README: all listed values are machine-learned estimates of what the stated method would give and should not be cited as calculations or measurements. Some random noise has been added.

The value we adopt for the estimated r2SCAN film-substrate work of separation (including relaxation, with the impurity remaining on the surface where it is more stable) of MoSi2(001) (molybdenum disilicide structure) coated with TiN(001), with 4.9 atoms of C per square nanometre at the boundary (remark: not checked against measurements) is about 1.1 J/m2.
This section concerns Nb(110) deposited over O impurities at 1.0e15 cm⁻² on NbO(110) (niobium monoxide structure) (remark: not checked against measurements), whose relaxed work of separation in estimated r2SCAN is about 1.8 J/m².
Estimated r2SCAN predicts the relaxed work of separation (cost per unit area of detaching the film, with the impurity on the more favourable face) for the Cr(110)-on-baddeleyite-type HfO2(111) interface carrying 12.3 atoms/nm² of Mn (remark: not checked against measurements) to be 1.9 J/m2.
Property: film-substrate work of separation (including relaxation, with the impurity remaining on the surface where it is more stable); system: the Cr(110)/ZrO2(111) (baddeleyite structure) interface with 1.0e15 C atoms per square centimetre (remark: this method failed a lab check: a work of adhesion's change between two substrates); estimated r2SCAN+rVV10 value: 0.80 J/m2.
